Surrogate-model predictions for known or invented materials (not first-principles results):

Calculations on Y2AgZn16 (R3m, No. 160) with ML-r²SCAN yield an ε′(633 nm) of 0.9.